Estimates, from a fitted model

Table. ML-estimated enthalpy of formation [eV/atom].
K1.4Rb0.6RuO3 -1.5
ZnCd3(SeCl2)2 -1.1
Mg2Ir -0.36
SiZn2 -0.06
K3FeCl6 -1.8
AlTe2IO7 -1.6
CaH2Cl2O7 -0.8
ZrGa5Ni [P4/mmm] -0.48
Ta5As3 -0.50
La4In3 [I-43d] -0.55
HoBrO4 -1.5
LaCo3 -0.10
MnMo -0.03
Pd2CoAl -0.50
Mn3Bi2 -0.03
YbFe -0.05